Rough figures, taken from calculations and perturbed at random

compound & space group & case & functional & remark & result \\
\hline
Ta & Im-3m & N atom at an interstitial site, bcc & approximate r2SCAN & - & migration enthalpy (in all three dimensions) 1.7 eV \\
BN & F-43m & interstitial Co atoms, q = +1, zinc-blende, unpaired electrons: 2 & approximate r2SCAN & - & migration barrier (in all three dimensions) 1.45 eV \\
InP & F-43m & diffusing Mo interstitials, q = +1, zinc-blende, unpaired electrons: 5 & approximate HSE06 & The test that the top is a first-order saddle didn't settle & hopping barrier for long-range diffusion (in all three dimensions) 0.86 eV \\
Al2O3 & R-3c & Ru atom at an interstitial site [+1], corundum, unpaired electrons: 1 & approximate r2SCAN & - & kinetic barrier to long-range diffusion (within the (0 0 1) plane) 3.16 eV \\
rutile GeO2 & - & Cl substituting O and migrating via a O vacancy carrying total charge +3 & approximate r2SCAN & The guest and the vacancy have formal charges of one sign, so they may repel, and be kept together only by the definition & activation energy for migration (in all three dimensions) 2.21 eV \\
ZrO2 & - & -1 state of interstitial F, monoclinic & approximate HSE06 & The lowest form's or the saddle's largest moves, in the smaller cell and then in HSE06, add up to over 0.8 Å, so HSE06's value is less sure & migration enthalpy (within the (1 0 0) plane) 1.36 eV \\
Ga2O3 & C2/m & As on interstitial sites [+3], β-phase & approximate r2SCAN & - & diffusion barrier (along [0 1 0]) 1.08 eV \\
zinc-blende GaAs & - & Ca in interstitial configuration in the +2 charge state & approximate r2SCAN & - & kinetic barrier to long-range diffusion (in all three dimensions) 2 eV \\
BAs & - & Cl(i) carrying total charge +1, zinc-blende & approximate r2SCAN & - & rate-limiting migration barrier (in all three dimensions) 1.58 eV \\
orthorhombic NiSi & - & O atom at an interstitial site & approximate r2SCAN & - & migration barrier (along [0 1 0]) 0.63 eV \\
YF3 & Pnma & interstitial Al carrying total charge +3, orthorhombic & approximate r2SCAN & - & energy barrier for diffusion (excluding formation) (along [0 1 0]) 2.04 eV \\
zinc-blende ZnSe & - & Be substituting Zn and migrating via a Zn vacancy [-2] & approximate r2SCAN & - & migration barrier (in all three dimensions) 2.08 eV \\
Si2N2O & Cmc21 & diffusing Ag interstitials, q = +1, orthorhombic & approximate r2SCAN & - & energy barrier for diffusion (excluding formation) (along [0 0 1]) 0.38 eV \\
diamond & - & Al on C moving with a neighbouring V_C carrying total charge -2, unpaired electrons: 1 & approximate r2SCAN & The r2SCAN search in the smaller supercell gave a path whose top lies 0.2 eV above this path's highest saddle in that same cell & rate-limiting migration barrier (in all three dimensions) 6.71 eV \\
zircon, ZrSiO4 & - & mobile interstitial Mg with charge +2 & approximate r2SCAN & - & hopping barrier for long-range diffusion (along [0 0 1]) 0.98 eV \\
germanium & - & interstitially diffusing P [+1] & approximate HSE06 & - & migration energy (in all three dimensions) 0.77 eV \\